Surrogate-model predictions

When a nearest-neighbor pair of a Mn atom at an interstitial site and B replacing a Ga atom in wurtzite GaN (space group P63mc) is calculated with surrogate HSE06 (remark: shallow levels aren't counted), the CBM-referenced depth of ε(+1/0) is 0.59 eV.
When the Nb_In-Re_In pair in InGaZnO4 (space group P2/m) (an ordered alloy) is calculated with ML-HSE06 (remark: shallow levels aren't counted), the depth of the +4/+3 level below the CBM is 1.33 eV.
We ran surrogate HSE06 on the Y_Hf-C_i complex in zircon-type HfSiO4 (remark: shallow levels aren't counted) and found that its charge transition level (-1/-2) below the conduction band minimum is 2.29 eV.
We ran estimated HSE06 on Mg on Si's site next to interstitial H in diamond cubic Si (space group Fd-3m) (remark: shallow levels aren't counted) and found that its transition level below conduction band (+1/0) is 0.96 eV.